Estimates from a network trained on simulations for known or invented materials (not first-principles results).

RuSr2K3O6 in C2/m, monoclinic; ML-DFT-r2SCAN; hole mass: 9.3 m_e
ScNpCaSr6O11 in Cmcm, orthorhombic; ML-DFT-r2SCAN; hole mass: 16.3 m_e
Na4MoCl6F in F-43m; ML-r2SCAN+U+rVV10; hole mass: 10.0 m_e
Ho2(Si2O4)(HPO3)2·4H2O in P-1; ML-DFT-r2SCAN; hole mass: 9.1 m_e
VScSbS4O in P-1, triclinic; ML-r2SCAN+rVV10; hole mass: 4.0 m_e
MoZnSrBaO6 in F-43m, cubic; ML-DFT-r2SCAN; hole mass: 1.71 m_e
Cs2OsICl5 in P41212; ML-r2SCAN+rVV10; hole mass: 5.0 m_e
In2AuAgSe4 in I-4, tetragonal; ML-DFT-r2SCAN; hole mass: 0.65 m_e
Y2PoSe2 in Immm, orthorhombic; ML-r2SCAN+rVV10; hole mass: 0.45 m_e
Ag(C2H6N2Sn)(CN) in P-3m1, trigonal; ML-r2SCAN+rVV10; hole mass: 1.30 m_e
Si12H9Br2IO2Cd in P-1; ML-r2SCAN+rVV10; hole mass: 2.10 m_e
VTiO4 in P2/m, monoclinic; ML-r2SCAN+U; hole mass: 4.0 m_e
Rb2ZrCl6 (rubidium hexachlorozirconate) in R-3, rhombohedral; ML-r2SCAN+rVV10; hole mass: 2.70 m_e
ZrPdO3 in Cmcm, orthorhombic; ML-DFT-HSE06; hole mass: 1.51 m_e
Ac2O2Te in I4/mmm, tetragonal; ML-DFT-r2SCAN; hole mass: 0.64 m_e
Au6BaCs4 in R-3m, rhombohedral; ML-DFT-r2SCAN; hole mass: 0.40 m_e